README: all listed values are machine-learned estimates of what the stated method would give and should not be cited as calculations or measurements. Some random noise has been added.

ML-HSE06 predicts the binding energy (energy released when two neutral defects form a neutral pair) for wurtzite AlN containing Pd substituting for Al and interstitial Ni as nearest neighbours to be 2.7 eV.
Applied to Nb substituting for Ti directly beside an interstitial Sc atom in TiO2 (P42/mnm), ML-HSE06 gives the neutral complex binding energy as -0.3 eV.
Checked the ML-HSE06 complex binding energy (sum of the two neutral formation energies minus that of the neutral pair) for the first-neighbour pair formed by one Si atom in place of a host O atom and Fe at a site normally held by Be in BeO and got about 6.9 eV.
The ML-HSE06 number for the binding energy (neutral pair relative to its separate neutral parts, positive if bound) of an added Ni atom on top of the layer paired with one Li atom adsorbed on the sheet at nearest-neighbour distance in monolayer MoS2 is about 1.1 eV.
In this work, the neutral-pair binding energy (positive when the pair is more stable than its separate neutral parts) for the Bi-on-Ce substitution immediately neighbouring an interstitial Zr atom in fluorite CeO2 at the ML-HSE06 level is 1.5 eV.
[ML-HSE06] The defect-pair binding energy for F at an interstitial site as a nearest neighbour of substitutional Au on the Si site in hafnon, HfSiO4 (remark: all defects neutral) is 1.8 eV.
For F occupying one S site next to one Ag atom in place of a host W atom in bulk 2H-WS2, we find the ML-HSE06 neutral binding energy (referenced to the two isolated neutral defects, positive if pairing is favoured) to be 1.88 eV.
Modelling an empty Zr lattice site immediately neighbouring one Sr atom in place of a host Hf atom in Hf0.5Zr0.5O2 in hafnia's polar orthorhombic form, with Hf and Zr in alternate (001) planes (remark: all defects neutral) with ML-HSE06, one finds that the defect-defect binding energy is about 0.14 eV.
For a defect pair in quartz-type GeO2 with an interstitial Al atom next to the H_i defect, we find the ML-HSE06 pair binding energy (energy of the isolated neutral defects minus that of the neutral pair) to be 1.7 eV.
We report the ML-HSE06 defect-pair binding energy (all species neutral, positive for attraction) for the nearest-neighbour configuration of W substituting for Cd and the Pt-on-Cd substitution in CdTe as 0.7 eV.
According to ML-HSE06, the pair binding energy for CeO2 with a single Na atom replacing Ce sitting right next to an empty Ce lattice site (remark: all defects neutral) equals about -0.8 eV.
